Approximate values from a learned model for materials that may not exist (not calculations):

Crystal  Space group  Case  Theory  Electron effective mass [electron masses]
ordered Hf0.5Ti0.5O2  I41/a  carriers: electrons  ML-HSE06 with spin-orbit coupling where it matters, over all directions  3
Zn2CrF6  P21/c  -  ML-r²SCAN+U  0.6
CaWBiO6  C2/c  -  ML-r²SCAN+U  1.5
ZnInAsTe  Pmn21  -  ML-HSE06 with spin-orbit coupling where it matters, over all directions  0.07
HgZn3Te4  Pmc21  -  ML-r²SCAN+rVV10  0.10
CsSrSb  P-62m  -  ML-r²SCAN+rVV10  0.26
Cs2InRhBr6  P-3m1  -  ML-r²SCAN+rVV10  1.2
K2Na3AlO4  Ibam  -  ML-r²SCAN  0.4
C4H13NO6P2Fe  P-1  -  ML-r²SCAN+rVV10  29
KPbVO4  Pnma  -  ML-r²SCAN  3
C12H14N2O2Mo2  C2/c  -  ML-r²SCAN+rVV10  6
Rb2Ni2O3  C2/m  -  ML-r²SCAN  7
KGa2P2HO9  Pm  -  ML-r²SCAN  0.5
Tl3ScSb2S6  C2/m  -  ML-r²SCAN+rVV10  0.27
Ti2Ge3P9N21  C2/m  -  ML-r²SCAN  6
ordered RbGa0.5Al0.5Sn2  P21  -  ML-r²SCAN  0.3
AgIn5Te8  P-42m  -  ML-HSE06 with spin-orbit coupling where it matters, over all directions  0.14
Sr2LaCrO6  C2/m  -  ML-r²SCAN+U  1.6
C28H14F10As4  P-1  -  ML-r²SCAN+rVV10  4
Sr4PuUMo2O12  P21/c  -  ML-r²SCAN+U  12
C4H8Cl3GaO  Cmme  -  ML-r²SCAN+rVV10  1.4
CrRh3O6  P2/c  -  ML-r²SCAN+U  1.9
ordered Cs0.5K0.5Cl  R-3m  -  ML-r²SCAN+rVV10  0.4
K2SrZn2O4  C2/m  -  ML-r²SCAN  0.4